Calculated results with some random noise added

[approximate HSE06] monoclinic HfO2 [P21/c, monoclinic], pair made of substitutional sulfur on the oxygen site and a vacant oxygen site (remark: S_O–v_O(+8) is lower with its parts further apart; S_O–v_O(+8) has rearranged away from the named sites; S_O–v_O(+8) may not be converged; the host may rearrange around S_O–v_O(+8); the host may rearrange around S_O(+6); S_O(+6) may not be converged; a level of S_O–v_O may be missing): binding energy (positive if they attract) (S_O(+6) + v_O(+2) → S_O–v_O(+8)) = -1.72 eV